formula; symmetry; theory; result
Ba4RbSb3O; I4/mcm, #140; ML-r²SCAN+rVV10 shifted to the HSE06 gap; refractive index at 589 nm (across c) 3.23
Ag16Ga7Al8BTe32; I-4; ML-HSEsol; density 5.78 g/cm³
MoSiO5; I4mm, #107; ML-r²SCAN+U shifted to the HSE06 gap; Abbe number 18.1
W2ZnMg3Ba3O13; P1, #1; ML-DFT-r2SCAN; elastic constant (C13) 67 GPa
Hg5Cd6Zn4Se15; C2/m, #12; ML-r²SCAN+rVV10; vibrational free energy (200 K) -17.6 meV/atom
IrTiSr2O6; P2_1/c, #14; ML-DFT-r2SCAN; highest plasma frequency 2.27 eV
YZn4Mg5; P4/mmm, #123; ML-DFT-PBEsol; states at Fermi level 0.418 per eV per atom
olivine-type SnMg2Se4; -; ML-DFT-r2SCAN; mean phonon frequency 155 cm-1